Output of a DFT surrogate for known or invented materials (not simulated directly).

We ran ML-r2SCANh on Ti4Sn14IrMnO40 [P-1, no. 2] and found that its volume is 11.3 Å³/atom.